Estimated by a model fitted to DFT

| compound | system | method | binding energy of the complex formed via Te_O(+6) + Y_Hf(-1) → Te_O–Y_Hf(+5) [eV] |
|---|---|---|---|
| monoclinic HfO2 | Te on O's site next to Y on Hf's site | ML-HSE06 | 1.71 |